These calculated values have been blurred a little, so none is exact.

If approximate r2SCAN (Ansatz, relaxing) is used for a (10-11) grain boundary in Ru with a vacancy at the tight site in a 2-fold supercell, the resulting segregation energy per defect is -0.42 eV.
According to approximate r2SCAN+rVV10 with HSE06 band edges, the valence band lineup (bottom layer measured from the top layer) for 1L-MgPSe3/1L-GaTe (remark: this method failed a lab check: barrier for holes) equals 0.63 eV.
We report the approximate HSE06 E_bind for F_O′ + Hf_Al′′ → (F_O–Hf_Al)′′′ (isolated defects minus complex) for F on O's site next to Hf on Al's site in α-Al2O3 (R-3c) (remark: some electrons of F_O–Hf_Al(-3) may be the host's own; some electrons of Hf_Al(-2) may be the host's own) as about 2.77 eV.
Approximate r2SCAN+rVV10 with HSE06 band edges puts the conduction band lineup (film measured from the substrate) for the tetragonal AlInAs2 (100) [zincblende (110)]/tetragonal GeO2 (110) heterojunction at about -0.1 eV.
System: hexagonal Tc (0001) grown on tetragonal ZnF2 (101) (remark: this method failed a lab check: work of separation); functional: approximate r2SCAN+rVV10; work of separation W_sep: about 1.58 J m⁻².
For the migration energy along [0 0 1] for N migration by the interstitial mechanism in GeO2 (P3121, α-quartz, charge +3), the approximate HSE06 value is 0.29 eV.
In the approximate HSE06 description of a complex of Cl at the C position and N at the C position in 4H-SiC, the E_bind for n-type limit, E_F = E_c (isolated defects minus complex) is about 0.33 eV.
Our approximate r²SCAN estimate of the energy at the top of the highest solute-atom jump for vacancy-assisted diffusion of substitutional Si on Al sites in AlAs (doubly negative) is 2.1 eV.
At the approximate r²SCAN level, the E_a for diffusion for vacancy-assisted diffusion of substitutional Cr on Mo sites in Mo is 4.3 eV.
